Estimates for ideal, clean interfaces

AgCd2GaS4(100) on hexagonal CdS(11-20) / estimated r2SCAN+rVV10 / work of separation 1.11 J/m²
Fm-3m Ag(111) on C2/c GdNbO4(22-1) / estimated r2SCAN+rVV10 (remark: this method failed a lab check: work of separation) / work of separation 0.8 J/m²